Rough figures, taken from calculations and perturbed at random

formula; space group; case; method; result
alpha-Al2O3; -; Y atom occupying an Al lattice site neighboring a Ca atom occupying an Al lattice site; approximate HSE; association energy (positive if bound) for neutral defects 0.46 eV
diamond cubic Si; Fd-3m; Sb on a lattice site neighboring As on a lattice site; approximate HSE; association energy (positive if bound) for (As(Si)–Sb(Si))^0 formed from As(Si)^+ + Sb(Si)^+ + 2 e⁻ -0.31 eV